Estimated by a model fitted to DFT

At the ML-r2SCAN+rVV10 level, a hexagonal Co (10-10)/trigonal Sm₂O₂S (0001) stack (remark: this method failed a lab check: work of separation) shows an ideal work of separation (W_sep) of 1.63 J/m^2.
At the ML-r2SCAN+rVV10 level, a cubic NiAl (110)/orthorhombic ThS₂ (011) stack (remark: this method failed a lab check: work of separation) shows an ideal work of separation (W_sep) of 1.31 J/m^2.
According to ML-r2SCAN+rVV10, a cubic Sr₃SnO (100)/tetragonal WO₃ (001) stack (remark: this method failed a lab check: work of separation) has an ideal work of separation (W_sep) of 2.9 J/m^2.
According to ML-r2SCAN+rVV10, a cubic LaNi₂ (111)/monoclinic ZnSiO₃ (100) stack (remark: this method failed a lab check: work of separation) has an ideal work of separation (W_sep) of 3.44 J/m^2.